Values estimated by a neural network for materials that may not exist (not simulated directly)

With ML-r2SCAN with HSE06 band edges, we obtain for Cl on O's site in CuZnO2 [Pna21] (remark: further charges may be stable) a trap depth E_c − E_t (+1/0) of 0.66 eV.

With ML-DFT-r2SCAN, we obtain for Ag5Ga4HfTa3Y [P-1] an ε″ (interband, 1 eV) of 35.1.

Calculations on Rb2FeCoF8 [Ibam] (at 300 K) with ML-r2SCAN+U yield a phonon frequency below which 50% of the heat is carried of 64.5 cm⁻¹.

With ML-DFT-r2SCAN, we obtain for cadmium gallium sulfide (CdGa2S4) [Cccm] a bulk modulus of 39 GPa.

With ML-HSE06 + SOC, we obtain for the Al0.875In0.125As–AlP0.875As0.125 heterointerface, (001) orientation, at the in-plane lattice constant of InP a predicted band gap E_g of the first layer of 1.73 eV.

Calculations on Br9C12ClP2S [P-1] with ML-r2SCAN+rVV10 yield a density of states effective mass for electrons of 3.6 m_0.

With ML-r2SCAN+U+rVV10 and HSE06, we obtain for SnGe2F6 [C2/c] a highest infrared intensity among the vibrational modes of 593 km/mol.

Calculations on MnZn2Ga [P4/mmm] with ML-DFT-r2SCAN yield a solar absorptance of an opaque sample of 35.8 %.

Calculations on SrCa2N2 [P-3m1] with ML-DFT-r2SCAN yield an energy separation to the next conduction band of 1.64 eV.

Calculations on intermetallic CuCd [Pm-3m] with ML-DFT-r2SCAN yield a bulk resistivity × electron mean free path of 8.2 ×10⁻¹⁶ Ω m².

With ML-DFT-r2SCAN, we obtain for intermetallic Mg2Zr5Nb13Co4 [P-6m2] an ε″ (interband, 2 eV) of 27.0.

With ML-DFT-r2SCAN, we obtain for BaMg4 [I4/mmm] a C13 of 20 GPa.